{"compound": "scandium vanadate", "space_group": "No. 63", "system": "F_O center", "method": "ML-hybrid DFT (HSE06)", "remark": "further charges may be stable", "(0/−1) charge transition level above the VBM [eV]": 4.51}
{"compound": "Pd₄TiHf₃", "space_group": "No. 38", "method": "ML-PBEsol + spin-orbit coupling", "electrical resistivity at 300 K [μΩ·cm]": 58}
{"compound": "Nb₃Pt/InP(001) interface", "method": "ML-r²SCAN with HSE06 band edges", "remark": "this method failed a lab check", "Ec − EF at the interface [eV]": 0.37}
{"compound": "MgTcF₆(0001) surface", "space_group": "No. 148", "method": "ML-DFT (r2SCAN)", "ionisation energy [eV]": 7.82}
{"compound": "KBr₇", "space_group": "No. 2", "method": "ML-r²SCAN+rVV10", "static dielectric constant": 10.6}
{"compound": "B₂₇Ca₄₈Si₁₈Zr₇ glass", "method": "ML-DFT (r2SCAN)", "remark": "a learned potential made the glass", "material density [g/cm^3]": 2.30}
{"compound": "BiGa₂P", "space_group": "No. 122", "system": "Alᵢ center", "method": "an ML model of the study of a defect (r²SCAN+rVV10, against HSE06's band edges)", "remark": "further charges may be stable", "E_form (mid-gap Fermi level, growth conditions favoring the defect) [eV]": 2.83}
{"compound": "Hf₀.₅₇La₀.₃Ti₀.₁₃O₁.₈₅ glass", "method": "ML-r²SCAN+rVV10", "remark": "a learned potential made the glass", "elastic modulus (E) [GPa]": 116}
{"compound": "SrSe₂", "space_group": "No. 194", "system": "selenium vacancy hopping, ion charge: -2, path: the easiest", "method": "ML-r²SCAN+rVV10 on a learned potential's paths", "migration energy [eV]": 0.73}
{"compound": "Sc₇Pb₂N₆", "space_group": "No. 194", "method": "ML-DFT (r2SCAN)", "electrical resistivity at 300 K [μΩ·cm]": 23.6}
{"compound": "MnLi₂GeTe₂Cl₂", "space_group": "No. 5", "system": "at 300 kelvin", "method": "ML-DFT (r2SCAN)", "lattice thermal conductivity without isotope scattering [W/(m K)]": 1.32}
{"compound": "AlFeCaTe₄(110) surface", "space_group": "No. 63", "system": "from the bulk band edges", "method": "ML-hybrid DFT (HSE06)", "ionisation energy [eV]": 5.60}
{"compound": "La₀.₇₆Si₀.₂₄O₁.₆₂ glass", "method": "ML-r²SCAN+rVV10", "remark": "a learned potential made the glass", "elastic modulus (E) [GPa]": 79}
{"compound": "GaZn₃", "space_group": "No. 194", "method": "ML-r²SCAN, quasi-harmonic to first order", "mean linear thermal expansion coefficient at 300 K from r2SCAN [×10⁻⁶ K⁻¹]": 25.1}
{"compound": "HgP2", "space_group": "P43212", "method": "ML-DFT (r2SCAN)", "shear modulus μ [GPa]": 32.5}
{"compound": "TiIr/AlGaAs₂(001) interface", "method": "ML-r²SCAN with HSE06 band edges", "remark": "this method failed a lab check", "Ec − EF at the interface [eV]": 0.77}
{"compound": "TiGa₂MgO₆(010) surface", "space_group": "No. 2", "method": "ML-DFT (r2SCAN)", "ionisation energy [eV]": 7.00}
{"compound": "Ti host with Cd solute at T = 650 K", "method": "ML-DFT (r2SCAN)", "ΔG_seg (bulk → GB) [eV]": -0.26}
{"compound": "In₀.₈₁Sn₀.₁₃Hf₀.₀₆O₁.₅₉₅ glass", "method": "ML-DFT (r2SCAN)", "remark": "a learned potential made the glass", "zero-frequency dielectric constant": 16.4}
{"compound": "KSBi·4H₂O(010) surface", "space_group": "No. 14", "system": "from the bulk band edges", "method": "ML-hybrid DFT (HSE06)", "ionisation energy [eV]": 5.64}
{"compound": "MgRe₂Mo(010) surface", "space_group": "No. 63", "method": "ML-DFT (r2SCAN)", "WF [eV]": 3.31}
{"compound": "Y₀.₅₄Si₀.₃₂Ti₀.₁₄O₁.₇₃ glass", "method": "an ML model of a learned potential", "mass density ρm [g/cm^3]": 4.21}
{"compound": "Al₄Mo₃Zr₃Te₁₀", "space_group": "No. 160", "method": "ML-r²SCAN+rVV10", "E_form [eV per atom]": -0.58}
{"compound": "Y6Si3SeS2", "space_group": "C2/m", "system": "neutral Se vacancy, Se-rich", "method": "ML-DFT (r2SCAN)", "formation energy [eV]": 4.81}